Approximate values: calculated results with some random noise added.

For the interface between ScAg and 6H-SiC(0001) (remark: this method failed its lab check), the hole barrier height at the approximate r²SCAN with HSE06 band edges level of theory is 1.98 eV.
Approximate r²SCAN with HSE06 band edges puts the hole barrier height for the interface between ruthenium diboride and 4H-SiC(0001) (remark: this method failed its lab check) at 1.32 eV.
Result for R-3m Bi(01-12) on R-3m AgInO2(01-12) (remark: this method failed a lab check: a barrier's change between two metals on one substrate), approximate r²SCAN+rVV10 with HSE06 band edges level, hole barrier height: 1.81 eV.
Applied to the interface between LaGa$_{2}$ and boron phosphide (001) (remark: this method failed its lab check), approximate r²SCAN with HSE06 band edges gives the hole barrier height as about 1.58 eV.
Result for c-BN(110) covered by indium(110) (remark: this method failed a lab check: a barrier's change between two metals on one substrate), approximate r²SCAN+rVV10 with HSE06 band edges level, hole barrier height: 3.3 eV.
Next is an amorphous Ti$_{0.6}$Nd$_{0.4}$O$_{1.8}$ gate dielectric on InGaP$_{2}$ (remark: a learned potential made the glass; this method failed its lab check; 4f levels left out), where approximate r²SCAN with hybrid band edges puts the valence-edge offset (barrier for holes from the semiconductor into the insulator) at 2.22 eV.
